ML estimates for known or invented materials (not simulated directly).

Zn2SiO4 [#74]; ML-r2SCAN; average linear thermal expansivity at T = 300 K 8.3 ppm/K
Al2Si6S11 [#164]; ML-r2SCAN, quasi-harmonic to first order; r²SCAN orientation-averaged coefficient of linear thermal expansion at 300 K 9.2 ppm/K